| Crystal | Theory | Remark | Result |
|---|---|---|---|
| PbHfxSn1−xO3 (x = 0.75)–YAlxSc1−xO3 (x = 0.75) heterointerface (substrate: LaAlO3(001)) | an ML model of a dielectric-dependent hybrid+SOC | this method failed a lab check | valence-band edge of PbHf0.75Sn0.25O3 above that of YAl0.75Sc0.25O3 1.1 eV |
| β-Al0.25In0.25Ga1.5O3/β-AlIn0.25Ga0.75O3 on β-AlGaO3(001) | an ML model of a dielectric-dependent hybrid+SOC | this method failed a lab check | valence-band edge of β-Al0.25In0.25Ga1.5O3 above that of β-AlIn0.25Ga0.75O3 0.2 eV |
| β-Al0.5In0.25Ga1.25O3–β-Al1.25In0.5Ga0.25O3 heterointerface (substrate: β-Ga2O3(001)) | an ML model of a dielectric-dependent hybrid+SOC | this method failed a lab check | valence-band edge of β-Al0.5In0.25Ga1.25O3 above that of β-Al1.25In0.5Ga0.25O3 0.2 eV |
| β-(InxGa1−x)2O3 (x = 0.125)–β-AlGaO3 heterointerface (substrate: β-Al0.5In0.25Ga1.25O3(010)) | an ML model of a dielectric-dependent hybrid+SOC | this method failed a lab check | valence-band edge of β-In0.25Ga1.75O3 above that of β-AlGaO3 0.0 eV |
| β-Al0.75In0.5Ga0.75O3–β-Al0.25In0.25Ga1.5O3 heterointerface (substrate: β-Ga2O3(010)) | an ML model of a dielectric-dependent hybrid+SOC | this method failed a lab check | valence-band edge of β-Al0.75In0.5Ga0.75O3 above that of β-Al0.25In0.25Ga1.5O3 0.0 eV |
| SrHf0.5Sn0.5O3/SrSnO3 on SrTiO3(001) | an ML model of a dielectric-dependent hybrid+SOC | this method failed a lab check | valence-band edge of SrHf0.5Sn0.5O3 above that of SrSnO3 0.1 eV |
| β-Al2O3/β-Al1.5In0.5O3 on β-Ga2O3(001) | an ML model of a dielectric-dependent hybrid+SOC | this method failed a lab check | valence-band edge of β-Al2O3 above that of β-Al1.5In0.5O3 -0.1 eV |
| β-(AlxGa1−x)2O3 (x = 0.25)–β-AlxIn1−xGaO3 (x = 0.75) heterointerface (substrate: β-Al1.5In0.5O3(010)) | an ML model of a dielectric-dependent hybrid+SOC | this method failed a lab check | valence-band edge of β-Al0.5Ga1.5O3 above that of β-Al0.75In0.25GaO3 0.1 eV |
| NaxAg1−xNbO3 (x = 0.5)–KNbO3 heterointerface (substrate: CaHfO3(001)) | an ML model of a dielectric-dependent hybrid+SOC | this method failed a lab check | valence-band edge of Na0.5Ag0.5NbO3 above that of KNbO3 0.5 eV |
| KNbO3/Sr0.5Pb0.5Hf0.75Sn0.25O3 on SrTiO3(001) | an ML model of a dielectric-dependent hybrid+SOC | this method failed a lab check | valence-band edge of KNbO3 above that of Sr0.5Pb0.5Hf0.75Sn0.25O3 -0.9 eV |
| LaGaxLu1−xO3 (x = 0.5)–SrxPb1−xTiO3 (x = 0.5) heterointerface (substrate: AgSbO3(001)) | an ML model of a dielectric-dependent hybrid+SOC | this method failed a lab check | valence-band edge of LaGa0.5Lu0.5O3 above that of Sr0.5Pb0.5TiO3 -0.8 eV |
| BaTiO3–PbSnO3 heterointerface (substrate: Ba0.5Pb0.5TiO3(001)) | an ML model of a dielectric-dependent hybrid+SOC | this method failed a lab check | valence-band edge of BaTiO3 above that of PbSnO3 -0.2 eV |
| La0.5Y0.5Al0.25Sc0.75O3–KNbO3 heterointerface (substrate: Ca0.5Pb0.5HfO3(001)) | an ML model of a dielectric-dependent hybrid+SOC | this method failed a lab check | valence-band edge of La0.5Y0.5Al0.25Sc0.75O3 above that of KNbO3 -0.2 eV |
| β-Al1.5In0.5O3/β-Al1.25In0.5Ga0.25O3 on β-Al0.5In0.25Ga1.25O3(010) | an ML model of a dielectric-dependent hybrid+SOC | this method failed a lab check | valence-band edge of β-Al1.5In0.5O3 above that of β-Al1.25In0.5Ga0.25O3 -0.1 eV |
| LaScxIn1−xO3 (x = 0.5)–LaInO3 heterointerface (substrate: Ba0.5Pb0.5ZrO3(001)) | an ML model of a dielectric-dependent hybrid+SOC | this method failed a lab check | valence-band edge of LaSc0.5In0.5O3 above that of LaInO3 -0.1 eV |
| BaxSr1−xTiO3 (x = 0.5)–La0.5Y0.5Al0.25Lu0.75O3 heterointerface (substrate: K0.5Na0.5Ta0.5Nb0.5O3(001)) | an ML model of a dielectric-dependent hybrid+SOC | this method failed a lab check | valence-band edge of Ba0.5Sr0.5TiO3 above that of La0.5Y0.5Al0.25Lu0.75O3 -0.2 eV |
| β-Al1.25In0.25Ga0.5O3–β-AlxIn1−xGaO3 (x = 0.75) heterointerface (substrate: β-Ga2O3(001)) | an ML model of a dielectric-dependent hybrid+SOC | this method failed a lab check | valence-band edge of β-Al1.25In0.25Ga0.5O3 above that of β-Al0.75In0.25GaO3 -0.2 eV |
| KTaO3–LaScO3 heterointerface (substrate: LaAlO3(001)) | an ML model of a dielectric-dependent hybrid+SOC | this method failed a lab check | valence-band edge of KTaO3 above that of LaScO3 -0.4 eV |
| KxAg1−xTaO3 (x = 0.5)–Sr0.5Ca0.5Sn0.25Ti0.75O3 heterointerface (substrate: LaGaO3(001)) | an ML model of a dielectric-dependent hybrid+SOC | this method failed a lab check | valence-band edge of K0.5Ag0.5TaO3 above that of Sr0.5Ca0.5Sn0.25Ti0.75O3 0.4 eV |
| LaxBi1−xScO3 (x = 0.5)–BaTiO3 heterointerface (substrate: La0.5Bi0.5ScO3(001)) | an ML model of a dielectric-dependent hybrid+SOC | this method failed a lab check | valence-band edge of La0.5Bi0.5ScO3 above that of BaTiO3 0.6 eV |
| BaSnO3/BaZr0.25Sn0.75O3 on K0.5Na0.5TaO3(001) | an ML model of a dielectric-dependent hybrid+SOC | this method failed a lab check | valence-band edge of BaSnO3 above that of BaZr0.25Sn0.75O3 -0.1 eV |
| La0.5Y0.5Al0.5Sc0.5O3/KTaO3 on La0.5Y0.5Al0.5Sc0.5O3(001) | an ML model of a dielectric-dependent hybrid+SOC | this method failed a lab check | valence-band edge of La0.5Y0.5Al0.5Sc0.5O3 above that of KTaO3 0.1 eV |
| K0.5Ag0.5Nb0.75Sb0.25O3–SrxCa1−xSnO3 (x = 0.5) heterointerface (substrate: K0.5Ag0.5Nb0.75Sb0.25O3(001)) | an ML model of a dielectric-dependent hybrid+SOC | this method failed a lab check | valence-band edge of K0.5Ag0.5Nb0.75Sb0.25O3 above that of Sr0.5Ca0.5SnO3 0.8 eV |
| β-AlGaO3/β-Al0.5In0.5GaO3 on β-AlGaO3(001) | an ML model of a dielectric-dependent hybrid+SOC | this method failed a lab check | valence-band edge of β-AlGaO3 above that of β-Al0.5In0.5GaO3 -0.5 eV |